Neural-network predictions for real and hypothetical materials:

We ran ML-r²SCAN on Nb₂ZnMo₁₃W₃ (I4̄m2, tetragonal) and found that its bulk modulus is 257 GPa.
When La2Pd3Au4 (Cmcm) is calculated with ML-r²SCAN, the bulk modulus is 115 GPa.
When Ti₈VFe₄P₁₂O₅₃ (P2₁/c, monoclinic) is calculated with ML-r2SCAN+U, the bulk modulus is 114 GPa.
When LaRh₂Ir₃ (P6/mmm, hexagonal) is calculated with ML-r²SCAN, the bulk modulus is 225 GPa.